AlP₀.₅As₀.₅/Ge heterojunction on a (110) Ge substrate / ML-HSE06+SOC (remark: this method failed a lab check) / valence band offset ΔEv (positive if lower in Ge): -1.4 eV
Mg₀.₈₁₂₅Zn₀.₁₈₇₅S/CdTe₀.₃₁₂₅S₀.₆₈₇₅ heterojunction on a (110) Ge substrate / ML-HSE06+SOC (remark: this method failed a lab check) / valence band offset ΔEv (positive if lower in CdS₀.₆₈₇₅Te₀.₃₁₂₅): -1.8 eV
InSb₀.₀₆₂₅As₀.₉₃₇₅/In₀.₁₂₅Al₀.₄₃₇₅Ga₀.₄₃₇₅Sb heterojunction on a (001) InP substrate / ML-HSE06+SOC (remark: this method failed a lab check) / valence band offset ΔEv (positive if lower in In₀.₁₂₅Al₀.₄₃₇₅Ga₀.₄₃₇₅Sb): -0.5 eV
Ge₀.₇₈₁₂₅Si₀.₂₁₈₇₅/Si heterojunction on a (110) GaAs substrate / ML-HSE06+SOC (remark: this method failed a lab check) / valence band offset ΔEv (positive if lower in Si): 0.5 eV
Si0.59375Ge0.40625/Si0.6875Ge0.1875Sn0.125 on Si0.5Ge0.5(001) / ML-HSE06+SOC (remark: this method failed a lab check) / valence band offset ΔEv (positive if lower in Si₀.₆₈₇₅Ge₀.₁₈₇₅Sn₀.₁₂₅): -0.2 eV
GaSb₀.₈₁₂₅As₀.₁₈₇₅/Ga₀.₉₃₇₅Al₀.₀₆₂₅Sb heterojunction on a (001) InP substrate / ML-HSE06+SOC (remark: this method failed a lab check) / valence band offset ΔEv (positive if lower in Al₀.₀₆₂₅Ga₀.₉₃₇₅Sb): -0.1 eV
Mg₀.₉₃₇₅Hg₀.₀₆₂₅Te/InAs heterojunction on a (110) CdTe substrate / ML-HSE06+SOC (remark: this method failed a lab check) / valence band offset ΔEv (positive if lower in InAs): -0.9 eV
Ga₀.₃₁₂₅Al₀.₆₈₇₅N/Mg₀.₁₂₅Cd₀.₁₂₅Zn₀.₇₅O heterojunction on a (0001) ZnO substrate / ML-HSE06+SOC (remark: this method failed a lab check) / valence band offset ΔEv (positive if lower in Mg₀.₁₂₅Cd₀.₁₂₅Zn₀.₇₅O): -0.3 eV
Al₀.₇₅In₀.₂₅P/Al₀.₈₁₂₅Ga₀.₁₈₇₅As₀.₁₂₅P₀.₈₇₅ heterojunction on a (110) AlP substrate / ML-HSE06+SOC (remark: this method failed a lab check) / valence band offset ΔEv (positive if lower in Al₀.₈₁₂₅Ga₀.₁₈₇₅As₀.₁₂₅P₀.₈₇₅): 0.1 eV
Al₀.₃₇₅Ga₀.₆₂₅As₀.₈₇₅Sb₀.₁₂₅/In₀.₁₂₅Ga₀.₈₇₅As₀.₂₅Sb₀.₇₅ heterojunction on a (110) GaSb substrate / ML-HSE06+SOC (remark: this method failed a lab check) / valence band offset ΔEv (positive if lower in In₀.₁₂₅Ga₀.₈₇₅As₀.₂₅Sb₀.₇₅): -0.3 eV
GaAs/GaSb₀.₁₈₇₅As₀.₈₁₂₅ heterojunction on a (001) InP substrate / ML-HSE06+SOC (remark: this method failed a lab check) / valence band offset ΔEv (positive if lower in GaAs₀.₈₁₂₅Sb₀.₁₈₇₅): -0.1 eV
Ga₀.₅In₀.₅As/Al₀.₄₃₇₅Ga₀.₅₆₂₅As₀.₇₅Sb₀.₂₅ heterojunction on a (001) GaAs substrate / ML-HSE06+SOC (remark: this method failed a lab check) / valence band offset ΔEv (positive if lower in Al₀.₄₃₇₅Ga₀.₅₆₂₅As₀.₇₅Sb₀.₂₅): 0.0 eV
GaP₀.₁₈₇₅As₀.₈₁₂₅/In₀.₀₆₂₅Al₀.₁₂₅Ga₀.₈₁₂₅As heterojunction on a (110) Ge substrate / ML-HSE06+SOC (remark: this method failed a lab check) / valence band offset ΔEv (positive if lower in In₀.₀₆₂₅Al₀.₁₂₅Ga₀.₈₁₂₅As): 0.0 eV
In0.5625Al0.4375As/In0.9375Ga0.0625P on GaAs(001) / ML-HSE06+SOC (remark: this method failed a lab check) / valence band offset ΔEv (positive if lower in In₀.₉₃₇₅Ga₀.₀₆₂₅P): 0.3 eV
In₀.₇₅Ga₀.₂₅As₀.₃₇₅P₀.₆₂₅/Ga₀.₈₇₅Al₀.₁₂₅Sb heterojunction on a (001) InP substrate / ML-HSE06+SOC (remark: this method failed a lab check) / valence band offset ΔEv (positive if lower in Al₀.₁₂₅Ga₀.₈₇₅Sb): -1.0 eV
In0.25Ga0.75N/Al0.875Ga0.125N on AlN(0001) / ML-HSE06+SOC (remark: this method failed a lab check) / valence band offset ΔEv (positive if lower in Al₀.₈₇₅Ga₀.₁₂₅N): 1.1 eV
In0.4375Ga0.5625P/GaP on GaAs(110) / ML-HSE06+SOC (remark: this method failed a lab check) / valence band offset ΔEv (positive if lower in GaP): -0.1 eV
Zn₀.₈₇₅Mg₀.₁₂₅O/GaN heterojunction on a (0001) GaN substrate / ML-HSE06+SOC (remark: this method failed a lab check) / valence band offset ΔEv (positive if lower in GaN): 0.0 eV
InAs/In₀.₄₃₇₅Al₀.₅₆₂₅As₀.₆₂₅P₀.₃₇₅ heterojunction on a (001) In₀.₀₆₂₅Al₀.₉₃₇₅Sb substrate / ML-HSE06+SOC (remark: this method failed a lab check) / valence band offset ΔEv (positive if lower in In₀.₄₃₇₅Al₀.₅₆₂₅As₀.₆₂₅P₀.₃₇₅): 0.1 eV
Ga₀.₈₇₅Al₀.₁₂₅As/Ga₀.₆₂₅In₀.₃₇₅As heterojunction on a (110) InP substrate / ML-HSE06+SOC (remark: this method failed a lab check) / valence band offset ΔEv (positive if lower in In₀.₃₇₅Ga₀.₆₂₅As): 0.0 eV
Si0.03125Ge0.96875/GaAs0.625P0.0625Sb0.3125 on GaAs(001) / ML-HSE06+SOC (remark: this method failed a lab check) / valence band offset ΔEv (positive if lower in GaAs₀.₆₂₅P₀.₀₆₂₅Sb₀.₃₁₂₅): 0.1 eV
Hg₀.₁₂₅Zn₀.₈₇₅S₀.₁₈₇₅Se₀.₈₁₂₅/Cd₀.₅₆₂₅Mg₀.₄₃₇₅S₀.₁₈₇₅Se₀.₈₁₂₅ heterojunction on a (001) InP substrate / ML-HSE06+SOC (remark: this method failed a lab check) / valence band offset ΔEv (positive if lower in Cd₀.₅₆₂₅Mg₀.₄₃₇₅S₀.₁₈₇₅Se₀.₈₁₂₅): 0.5 eV
Ga₀.₈₁₂₅In₀.₁₈₇₅As/AlSb₀.₃₇₅As₀.₆₂₅ heterojunction on a (001) InP substrate / ML-HSE06+SOC (remark: this method failed a lab check) / valence band offset ΔEv (positive if lower in AlAs₀.₆₂₅Sb₀.₃₇₅): 0.2 eV
Zn₀.₃₇₅Cd₀.₆₂₅S₀.₀₆₂₅Se₀.₉₃₇₅/In₀.₈₇₅Ga₀.₁₂₅As₀.₁₂₅P₀.₈₇₅ heterojunction on a (001) In₀.₆₈₇₅Ga₀.₃₁₂₅As substrate / ML-HSE06+SOC (remark: this method failed a lab check) / valence band offset ΔEv (positive if lower in In₀.₈₇₅Ga₀.₁₂₅As₀.₁₂₅P₀.₈₇₅): -0.5 eV
InAs/GaAs heterojunction on a (001) In₀.₂₅Ga₀.₇₅As substrate / ML-HSE06+SOC (remark: this method failed a lab check) / valence band offset ΔEv (positive if lower in GaAs): 0.2 eV
Zn₀.₅Cd₀.₅Se₀.₁₂₅Te₀.₈₇₅/InAs heterojunction on a (001) InAs substrate / ML-HSE06+SOC (remark: this method failed a lab check) / valence band offset ΔEv (positive if lower in InAs): 0.0 eV
AlP₀.₈₁₂₅As₀.₁₈₇₅/Ga₀.₄₃₇₅Al₀.₅₆₂₅P heterojunction on a (001) GaP substrate / ML-HSE06+SOC (remark: this method failed a lab check) / valence band offset ΔEv (positive if lower in Al₀.₅₆₂₅Ga₀.₄₃₇₅P): -0.1 eV
In₀.₂₅Ga₀.₇₅As₀.₁₂₅P₀.₈₇₅/GaSb₀.₅P₀.₅ heterojunction on a (110) GaAs substrate / ML-HSE06+SOC (remark: this method failed a lab check) / valence band offset ΔEv (positive if lower in GaP₀.₅Sb₀.₅): -0.7 eV
Al₀.₃₁₂₅In₀.₆₈₇₅P/Al₀.₀₆₂₅Ga₀.₉₃₇₅As₀.₃₇₅P₀.₆₂₅ heterojunction on a (110) GaP substrate / ML-HSE06+SOC (remark: this method failed a lab check) / valence band offset ΔEv (positive if lower in Al₀.₀₆₂₅Ga₀.₉₃₇₅As₀.₃₇₅P₀.₆₂₅): 0.0 eV
Mg₀.₆₂₅Hg₀.₃₇₅Te/InSb heterojunction on a (001) MgSe₀.₅₆₂₅Te₀.₄₃₇₅ substrate / ML-HSE06+SOC (remark: this method failed a lab check) / valence band offset ΔEv (positive if lower in InSb): -1.0 eV
In₀.₈₇₅Al₀.₀₆₂₅Ga₀.₀₆₂₅P/InP heterojunction on a (001) InP substrate / ML-HSE06+SOC (remark: this method failed a lab check) / valence band offset ΔEv (positive if lower in InP): 0.0 eV
GaSb/In₀.₅Al₀.₃₇₅Ga₀.₁₂₅As heterojunction on a (001) GaSb substrate / ML-HSE06+SOC (remark: this method failed a lab check) / valence band offset ΔEv (positive if lower in In₀.₅Al₀.₃₇₅Ga₀.₁₂₅As): 0.6 eV